Surrogate-model predictions for real and hypothetical materials (not first-principles results):

[ML-r2SCAN with HSE06's shift] amorphous Si85Li15 oxide (remark: a learned potential made the glass; this method failed a lab check): estimated Tauc bandgap Eg = 7.41 eV
[ML-r2SCAN+rVV10 with HSE06 band edges] monolayer SnS2 on Al(110) (remark: this method failed a lab check): Schottky barrier height for electrons = 0.89 eV
[ML-r2SCAN] amorphous Al58Se17B15Y10 oxide (remark: a learned potential made the glass): static k value = 8.8
[ML-r2SCAN+rVV10] a-TeSe (atomic ratio Te:Se = 39:61) (remark: a learned potential made the glass): dens. = 4.97 g/cm³
[ML-HSE06] lithium calcium germanate (Li2CaGeO4) (space group #121), antimony dopant on an oxygen site (remark: further charges may be stable): (1-/0) CTL above the VBM = 3.86 eV
[ML-r2SCAN] AuK3O2 (space group #15): electron effective mass m* = 1.07 m_0
[ML-r2SCAN] Ge(110)/Au3Zn interface: interfacial energy per unit area (γ_int) = 0.58 J/m²
[an ML model of a learned potential] a-Si23.78Sc8.74Y1.75Ta0.7O65.03: dens. = 2.77 g/cm³